About these data: all values are estimated by a machine-learned model of the named method and are neither calculated nor measured. Some random noise has been added.

The predicted binding energy (positive if they attract) (between neutral defects) for the Mn–H complex (Mn$_{\mathrm{Si}}$–H$_{\mathrm{i}}$) in 4H-SiC, using surrogate DFT-HSE06, is 3.5 eV.
When titanium on the Mo sublattice immediately neighbouring tellurium on the S sublattice in 1L-MoS$_2$ is treated with surrogate DFT-HSE06, the pair binding energy (neutral charge states, negative if unbound) is about 0.32 eV.
We report the surrogate DFT-HSE06 binding energy of the complex (> 0 is attractive) for neutral pair from neutral constituents for C_F–N_i in CaF2 (calcium fluoride) (Fm-3m) as about 7.58 eV.
Going by surrogate DFT-HSE06, the E_bind (positive if bound) for neutral defects for the complex formed by the Pt interstitial and a Re atom occupying a Zn lattice site in wurtzite ZnO should be 1.4 eV.
At the surrogate DFT-HSE06 level, the binding energy of the complex for neutral pair from neutral constituents (positive = bound) for the complex formed by chlorine replacing nitrogen and antimony replacing aluminum in wurtzite aluminum nitride is about 0.5 eV.
The table lists the surrogate DFT-HSE06 E_b (neutral defects, positive = bound) for an Alᵢ-N(F) pair in cubic CaF₂ as about 6.50 eV.
The surrogate DFT-HSE06 number for the pairing energy (neutral defects, positive if bound) of the H–Ag complex (H_N–Ag_i) in β-trisilicon tetranitride is 2.6 eV.
Note that the surrogate DFT-HSE06 binding energy (positive if they attract) (between neutral defects) for H$_\text{i}$–Ga$_\text{Al}$ in alpha-aluminum(III) oxide is about 0.8 eV.
For the binding energy Eb (positive means attraction) for neutral defects of the cobalt–oxygen complex (Coᵢ–Oᵢ) in rutile titanium dioxide, surrogate DFT-HSE06 yields 2.4 eV.
Surrogate DFT-HSE06 binding energy (positive if they attract) (between neutral defects) for Au on Zn's site next to Ge on Zn's site in zinc-blende ZnS (F-43m): 3.20 eV.
For Ca on Zr's site next to Zn on Zr's site in monoclinic ZrO2 (P21/c), the surrogate DFT-HSE06 E$_{bind}$ (positive = bound) for neutral defects is about -0.6 eV.
